Properties predicted by machine learning for known or invented materials

amorphous Hf0.9La0.1O1.95 deposited on InAs by ML-r²SCAN with hybrid band edges (remark: a learned potential made the glass; this method failed a lab check) -> electron barrier 3.4 eV
amorphous Ti0.6La0.4O1.54N0.17 deposited on 4H-SiC by ML-r²SCAN with hybrid band edges (remark: a learned potential made the glass; this method failed a lab check) -> electron barrier -0.3 eV
amorphous Ga2Hf2O7 deposited on SiGe by ML-r²SCAN with hybrid band edges (remark: a learned potential made the glass; this method failed a lab check) -> electron barrier 1.1 eV
amorphous Al0.5Ca0.5O0.91N0.23 on AlGaAs2 by ML-r²SCAN with hybrid band edges (remark: a learned potential made the glass; this method failed a lab check) -> electron barrier 1.0 eV